ML estimates for possibly hypothetical materials (not first-principles results):

With ML-r2SCAN+rVV10 with HSE06 band edges, we obtain for a P-4m2 InGaAs2(100) [zincblende (110)]/Pnma CaTiO3(001) stack a valence band step from CaTiO3 to InGaAs2 of 3.6 eV.
Calculations on one antimony and one selenium atom with their lattice sites swapped in In2Sb2Se5 [P-3m1, No. 164] (charge: 0) with ML-r2SCAN yield a formation energy of a pair of neighbouring anti-site defects of 0.6 eV.
Calculations on bilayer CdSi4N2H4Cl2 with ML-r2SCAN+rVV10 (remark: this method failed a lab check) yield a W_sep of 0.27 J/m².
With ML-r2SCAN+rVV10, we obtain for the P4/nmm LaSF(001)/P2_1/c Sr2B2O5(001) interface (remark: this method failed a lab check) an ideal work of separation of 0.8 J/m².
Calculations on SnCs2Te4 [P-1, No. 2] with ML-r2SCAN+rVV10 (remark: without LO-TO splitting) yield a top zone-centre optical mode of 202 1/cm.
With ML-r2SCAN+rVV10, we obtain for amorphous Hf79Ba17Si4 oxynitride with 40% N (remark: a learned potential made the glass) a tensile modulus of 119 GPa.
With ML-r2SCAN+rVV10, we obtain for CrZnS4 [P2/m, No. 10] a heat of formation of -0.6 eV per atom.
Calculations on the Fddd BaAu2P4(001)/P6_3/mmc Ho(0001) interface with ML-r2SCAN+rVV10 (remark: this method failed a lab check) yield an ideal work of separation of 3.1 J/m².
With ML-r2SCAN+rVV10, we obtain for a (010) slab of C2NCl5 [P2_1/c, No. 14] (from the bulk band edges) an E_vac − E_VBM of 7.3 eV.
With ML-r2SCAN, we obtain for melt-quenched amorphous Al–Ti–Ge–O (15.1 at.% Al, 13.6 at.% Ti, 7.2 at.% Ge and 64.2 at.% O) (remark: a learned potential made the glass) an ε(0) of 14.
Calculations on a crystalline TiCoN2 gate on a-HfO2 with ML-r2SCAN (remark: a learned potential made the glass; this method failed a lab check) yield an eWF of 4.1 eV.
Calculations on β-Ga2O3/β-(Al0.625Ga0.375)2O3 on β-In0.5Ga1.5O3(−201) with an ML model of a dielectric-dependent hybrid + spin-orbit coupling (remark: this method failed a lab check) yield a valence band step from β-Al1.25Ga0.75O3 to β-Ga2O3 of 0.2 eV.
With ML-PBEsol, we obtain for a (021) slab of Zr5Hf5Sb6TeSe [P1, No. 1] a vacuum work function of 3.9 eV.
Calculations on TmCsS2 [P6_3/mmc, No. 194] with ML-r2SCAN+rVV10 yield an incompressibility of 50 GPa.
Calculations on dilute-limit Ge incorporation in fcc Pt with ML-r2SCAN yield a solution energy referenced to the solute's elemental chemical potential of -0.7 eV.
With ML-r2SCAN, we obtain for Cu2GaCr2V2 [Pm-3m, No. 221] a G of 68 GPa.